LiSc5Nb2FePd4 in P4/mmm / ML-DFT (r2SCAN) / width of the photon-energy range with hyperbolic dispersion 0.000 eV
Y12RuGe3 in Pmmm / ML-DFT (r2SCAN) / rms electron group velocity at EF 1.95 ×10⁵ m/s
C7H5Cl2NP in #2 / ML-r2SCAN+rVV10 / cohesion energy 4.92 eV per atom
Ba8RhGa2 in #12 / ML-DFT (r2SCAN) / interband ε2 at 1.25 eV 20.5